Learned estimates of DFT results for real and hypothetical materials.

compound; theory; result
gallium arsenide (110) (F4̄3m) with an aluminum nitride (112̄0) (P6₃mc) overlayer; ML-r2SCAN+rVV10 with HSE06 band edges; valence band lineup (AlN measured from GaAs) -2.34 eV
zinc telluride (100) (Fm3̄m) with a lead(II) oxide (100) (Pbcm) overlayer; ML-r2SCAN+rVV10 with HSE06 band edges; valence band lineup (PbO measured from ZnTe) -0.76 eV
P63/mmc InGaO3(11-20) on I-42d CuGaSe2(110); ML-r2SCAN+rVV10 with HSE06 band edges; valence band lineup (InGaO₃ measured from CuGaSe₂) -2.57 eV
I41/amd HfSiO4(100) on P63/mmc SrAgP(10-14); ML-r2SCAN+rVV10 with HSE06 band edges; valence band lineup (HfSiO₄ measured from SrAgP) -5.15 eV
manganese(II) fluoride (100) (P4₂/mnm) with a zinc oxide (112̄0) (P6₃mc) overlayer; ML-r2SCAN+rVV10 with HSE06 band edges; valence band lineup (ZnO measured from MnF₂) -0.52 eV
arsenic triselenide (010) (P2₁/c) with an aluminum phosphide (110) (F4̄3m) overlayer; ML-r2SCAN+rVV10 with HSE06 band edges; valence band lineup (AlP measured from As₂Se₃) -0.25 eV
Pnma YScO3(100) on P-3m1 MgBr2(0001); ML-r2SCAN+rVV10 with HSE06 band edges; valence band lineup (YScO₃ measured from MgBr₂) 1.21 eV
bismuth telluride (0001) (R3̄m) with a ruthenium ditelluride (100) (Pa3̄) overlayer; ML-r2SCAN+rVV10 with HSE06 band edges; valence band lineup (RuTe₂ measured from Bi₂Te₃) -0.12 eV